Estimates from a network trained on simulations (not simulated directly).

| Compound | Method | Remark | Gate threshold voltage shift [V] |
|---|---|---|---|
| a-SiO₂/a-HfO₂ heterostructure with a ternary oxide interlayer of 75 cation% Li and 25 cation% P | ML-DFT (r2SCAN) | a learned potential made the glass; this method failed a lab check; the HfO2 is largely crystalline | -0.783 |
| a-SiO₂/a-HfO₂ heterostructure with a ternary oxide interlayer of 50 cation% Ce and 50 cation% Yb | ML-DFT (r2SCAN) | a learned potential made the glass; this method failed a lab check; the HfO2 is largely crystalline | -0.345 |
| a-SiO₂/a-HfO₂ heterostructure with a ternary oxide interlayer of 50 cation% In and 50 cation% Ti | ML-DFT (r2SCAN) | a learned potential made the glass; this method failed a lab check; the HfO2 is largely crystalline | -0.092 |
| a-SiO₂/a-HfO₂ heterostructure with a ternary oxide interlayer of 75 cation% Li and 25 cation% Ba | ML-DFT (r2SCAN) | a learned potential made the glass; this method failed a lab check; the HfO2 is largely crystalline | -1.066 |
| a-SiO₂/a-HfO₂ heterostructure with a ternary oxide interlayer of 75 cation% Zr and 25 cation% Ga | ML-DFT (r2SCAN) | a learned potential made the glass; this method failed a lab check; the HfO2 is largely crystalline | -0.048 |
| a-SiO₂/a-HfO₂ heterostructure with a ternary oxide interlayer of 75 cation% Sr and 25 cation% Al | ML-DFT (r2SCAN) | a learned potential made the glass; this method failed a lab check; the HfO2 is largely crystalline | -0.889 |
| a-SiO₂/a-HfO₂ heterostructure with a ternary oxide interlayer of 75 cation% Tl and 25 cation% Lu | ML-DFT (r2SCAN) | a learned potential made the glass; this method failed a lab check; the HfO2 is largely crystalline | -0.972 |
| a-SiO₂/a-HfO₂ heterostructure with a ternary oxide interlayer of 75 cation% Li and 25 cation% Cs | ML-DFT (r2SCAN) | a learned potential made the glass; this method failed a lab check; the HfO2 is largely crystalline | -1.398 |
| amorphous SiO₂/HfO₂ with a dipole layer of Tl oxide | ML-DFT (r2SCAN) | a learned potential made the glass; this method failed a lab check; the HfO2 is largely crystalline | -1.157 |
| a-SiO₂/a-HfO₂ heterostructure with a ternary oxide interlayer of 50 cation% Ho and 50 cation% W | ML-DFT (r2SCAN) | a learned potential made the glass; this method failed a lab check; the HfO2 is largely crystalline | -0.187 |
| a-SiO₂/a-HfO₂ heterostructure with a ternary oxide interlayer of 75 cation% Eu and 25 cation% Mg | ML-DFT (r2SCAN) | a learned potential made the glass; this method failed a lab check; the HfO2 is largely crystalline | -0.402 |
| amorphous SiO2/HfO2 with an oxide layer of 75% Ga and 25% Cs | ML-DFT (r2SCAN) | a learned potential made the glass; this method failed a lab check; the HfO2 is largely crystalline | -0.537 |